Compound & Theory & Remark & Band offset VBM(film) − VBM(substrate) [eV] \\
\hline
Fm-3m SrS(100) on P4/nmm NdSF(001) & ML-r2SCAN+rVV10 with HSE06 band edges & 4f levels left out & 0.6 \\
hexagonal MoS$_2$(0001) covered by cubic CsF(110) & ML-r2SCAN+rVV10 with HSE06 band edges & - & -1.4 \\
rhombohedral RbHoSe$_2$(10$\bar{1}$4) covered by trigonal ZrS$_2$(0001) & ML-r2SCAN+rVV10 with HSE06 band edges & 4f levels left out & -1.3 \\
P63mc CdSe(10-10) on Fd-3m La2Zr2O7(110) & ML-r2SCAN+rVV10 with HSE06 band edges & - & 1.6 \\
I-42d ZnGeP2(100) on Pm-3m Ca3PN(110) & ML-r2SCAN+rVV10 with HSE06 band edges & - & -0.2 \\
orthorhombic Sr$_3$As$_4$(010) covered by TiO$_2$(100) (P4$_2$/mnm), fit 2 & ML-r2SCAN+rVV10 with HSE06 band edges & - & -2.8 \\
monoclinic As$_2$Se$_3$(010) covered by wolframite-type InNbO$_4$(010) & ML-r2SCAN+rVV10 with HSE06 band edges & - & -2.0 \\
trigonal CaZn$_2$As$_2$(10$\bar{1}$1) covered by tetragonal Sr$_2$TiO$_4$(001) & ML-r2SCAN+rVV10 with HSE06 band edges & - & -3.3 \\
cubic CsAu(100) covered by cubic perovskite KMgH$_3$(110) & ML-r2SCAN+rVV10 with HSE06 band edges & - & -1.2 \\
orthorhombic GeAsSe(001) covered by antifluorite Na$_2$O(111) & ML-r2SCAN+rVV10 with HSE06 band edges & - & 0.9 \\
rhombohedral BaTiF$_6$(11$\bar{2}$0) covered by trigonal Ag$_2$BaS$_2$(0001) & ML-r2SCAN+rVV10 with HSE06 band edges & - & 5.2 \\
cubic Cs$_2$TeCl$_6$(111) covered by TiO$_2$(100) (P4$_2$/mnm) & ML-r2SCAN+rVV10 with HSE06 band edges & - & -1.2 \\
cubic C(111) covered by orthorhombic GdAlO$_3$(100), fit 3 & ML-r2SCAN+rVV10 with HSE06 band edges & 4f levels left out & -2.0 \\
rhombohedral Bi$_2$Te$_2$S(0001) covered by defect chalcopyrite ZnAl$_2$Te$_4$(100), fit 2 & ML-r2SCAN+rVV10 with HSE06 band edges & - & -1.0 \\
cubic MgS(100) covered by cubic InAs(110) & ML-r2SCAN+rVV10 with HSE06 band edges & - & 1.1 \\
Pbcn AlTaO4(001) on Fm-3m SnF3(111) & ML-r2SCAN+rVV10 with HSE06 band edges & - & -1.0 \\